Task: estimate the ML-r²SCAN on a learned potential's paths result for vacancy-mediated Sb self-diffusion in BaCeSb2 (R-3m, No. 166) (path: the easiest).
Answer: migration barrier 1.53 eV

Task: estimate the ML-r²SCAN on a learned potential's paths result for Ir migration by the interstitial mechanism in Sr6IrIn2 (P21/c) (path: the easiest).
Answer: migration barrier 0.75 eV

Task: estimate the ML-HSE06 on a learned potential's paths result for Zn_i diffusion in defect chalcopyrite ZnIn2Se4 (ion charge: 2, path: the easiest).
Answer: migration barrier 1.09 eV

Q: What does ML-r²SCAN on a learned potential's paths give for vacancy-mediated Mn self-diffusion in Sm2NiMnO6 (P21/c, No. 14) (ion charge: 2, path: the easiest)?
A: The migration barrier is 2.83 eV.